Sr2PtTi3Al4 (space group P6/mmm, #191); ML-r²SCAN; Im ε_inter at ħω = 2 eV: 18
SrAuLa2Ni (space group P4/mmm, #123); ML-r²SCAN; E-modulus: 44 GPa
Dy2O2F3 (space group Cc); ML-HSE; optical anisotropy Δn: 0.11
WAg6 (space group Fm-3m); ML-r²SCAN; density of states at the Fermi energy including spin-orbit interaction: 0.39 per eV per atom